Learned estimates of DFT results for real and hypothetical materials (not calculations).

Sn2TeSe (space group P2_1) by ML-DFT (r2SCAN) => bulk modulus 19 GPa